Estimates for ideal, clean interfaces

Task: estimate the ML-r2SCAN+rVV10 result for a Ti (10-10)/Cr2AlC (0001) stack.
Answer: work of interfacial separation 5.1 J/m²

Task: estimate the ML-r2SCAN+rVV10 result for a HfRu (110)/Tm (0001) stack.
Answer: work of interfacial separation 3.44 J/m²

Task: estimate the ML-r2SCAN+rVV10 result for a TbMg (111)/Pt3Si (110) stack.
Answer: work of interfacial separation 4.06 J/m²

Task: estimate the ML-r2SCAN+rVV10 result for Nb(110) on ZrN(110) (rock salt structure) (remark: this method has passed no lab check, and failed one on pairs that react).
Answer: work of separation (WoS) 3.83 J/m²

Q: What does ML-r2SCAN+rVV10 give for R-3m PdCoO2(0001) on R-3m LiCoO2(0001) (remark: this method failed a lab check: work of separation)?
A: The work of interfacial separation is 2.15 J/m².

Task: estimate the ML-r2SCAN+rVV10 result for a K (110)/CaMg2N2 (10-11) stack (remark: this method failed a lab check: work of separation).
Answer: work of interfacial separation 0.31 J/m²

Q: What does ML-r2SCAN+rVV10 give for a Ti3O (10-10)/RuAl2 (001) stack (remark: this method failed a lab check: work of separation)?
A: The work of interfacial separation is 3.05 J/m².

Q: What does ML-r2SCAN+rVV10 give for a TaSe3 (001)/TaTe2 (20-1) stack?
A: The work of interfacial separation is 0.34 J/m².

Task: estimate the ML-r2SCAN+rVV10 result for a TiSi (001)/Ta (110) stack.
Answer: work of interfacial separation 3.83 J/m²

Task: estimate the ML-r2SCAN+rVV10 result for a ScPt (110)/TiO2 (101) (P42/mnm) stack (remark: this method failed a lab check: work of separation).
Answer: work of interfacial separation 2.34 J/m²

Task: estimate the ML-r2SCAN+rVV10 result for Zr(0001) on NiSi2(110) (fluorite structure) (remark: this method has passed no lab check, and failed one on pairs that react).
Answer: work of separation (WoS) 4.01 J/m²

Q: What does ML-r2SCAN+rVV10 give for a Hf3Si2 (110)/Sr2Nb2O7 (010) stack (remark: this method failed a lab check: work of separation)?
A: The work of interfacial separation is 2.17 J/m².

Q: What does ML-r2SCAN+rVV10 give for a SrF2 (111)/Pd3P2S8 (0001) stack?
A: The work of interfacial separation is 0.11 J/m².

Q: What does ML-r2SCAN+rVV10 give for a ThTe (110)/CoSi (110) stack?
A: The work of interfacial separation is 2.37 J/m².

Q: What does ML-r2SCAN+rVV10 give for a Ti2AlN (10-10)/MoP2 (010) stack?
A: The work of interfacial separation is 1.85 J/m².

Task: estimate the ML-r2SCAN+rVV10 result for a Cu6Sn5 (100)/ThS2 (011) stack (remark: this method failed a lab check: work of separation).
Answer: work of interfacial separation 1.2 J/m²

Q: What does ML-r2SCAN+rVV10 give for Ce (111)/Mo2N (001) (remark: this method has passed no lab check, and failed one on pairs that react)?
A: The work of separation (WoS) is 3.22 J/m².

Q: What does ML-r2SCAN+rVV10 give for a TaP (103)/Zr2InN (10-10) stack?
A: The work of interfacial separation is 2.24 J/m².

Q: What does ML-r2SCAN+rVV10 give for Zn (0001)/Sr-terminated SrHfO3 (101) (remark: this method failed a lab check: a work of adhesion's change between two substrates)?
A: The work of separation (WoS) is 0.91 J/m².

Task: estimate the ML-r2SCAN+rVV10 result for a NdCd (100)/RuO2 (110) stack.
Answer: work of interfacial separation 5.15 J/m²

Q: What does ML-r2SCAN+rVV10 give for Ag (111)/Li2CO3 (001) (remark: this method failed a lab check: a work of adhesion's change between two substrates)?
A: The work of separation (WoS) is 0.42 J/m².

Q: What does ML-r2SCAN+rVV10 give for a Pt2Si3 (10-10)/Na (110) stack?
A: The work of interfacial separation is 1.58 J/m².

Q: What does ML-r2SCAN+rVV10 give for R-3m Sr2NBr(10-14) on I-42d AgInSe2(110)?
A: The work of interfacial separation is 0.78 J/m².

Task: estimate the ML-r2SCAN+rVV10 result for I4/mcm Pt3Ge(101) on I4/mcm Ta5Si3(101).
Answer: work of interfacial separation 4.58 J/m²